formula, symmetry, system, theory, remark, result
stack of two ZrTe monolayers, -, -, ML-r2SCAN+rVV10, this method failed a lab check, work of separation 0.493 J/m²
ZrTe(10-11)/Bi2Te2S(0001), -, -, ML-r2SCAN+rVV10, this method failed a lab check, work of separation 1.31 J/m²
"GaAs1−xSbx (x = 0.25)–In0.1875Al0.0625Ga0.75As heterointerface, strained to GaAs (001)", -, -, ML-HSE06 with spin–orbit coupling, this method failed a lab check, electron barrier from the first layer into the second -0.16 eV
YRh8P2, "C2/m, monoclinic", -, ML-r2SCAN meta-GGA, -, plasma frequency 3.19 eV
Ca3SnO(110) on a hexagonal CdS(11-20) substrate, -, -, ML-r2SCAN+rVV10 with HSE06 band edges, -, valence offset (film less substrate) 2.65 eV
amorphous Si0.92Ba0.08O1.041N0.586, -, -, ML-r2SCAN meta-GGA, a learned potential made the glass, static dielectric constant 6.51
"CaZrxSn1−xO3 (x = 0.5)–AgSbO3 heterointerface, strained to PbTiO3 (001)", -, -, an ML model of a dielectric-dependent hybrid with spin–orbit coupling, this method failed a lab check, electron barrier from the first layer into the second -4.04 eV
distorted perovskite CaHfS3, -, substitutional La on the Ca site, ML-r2SCAN with HSE06 band edges, further charges may be stable, transition level above valence band (+1/0) 2.34 eV
"amorphous ZrO2/crystalline NbTaN2 interface, with 2 interfacial O atoms per nm²", -, -, ML-r2SCAN meta-GGA, a learned potential made the glass; this method failed a lab check, effective work function 4.03 eV
Ta4GaC2, "Cmcm, orthorhombic", -, ML-r2SCAN meta-GGA, -, formation energy -0.55 eV per atom
Zn4BeTe5, "I-4m2, tetragonal", "Te self-interstitial, in the growth that favours it most", ML-r2SCAN with HSE06 band edges, further charges may be stable, formation energy with Fermi level in mid gap 2.68 eV
amorphous Ge40P19Sb17Te24, -, -, ML-r2SCAN+rVV10, a learned potential made the glass, density 5.24 g/cm³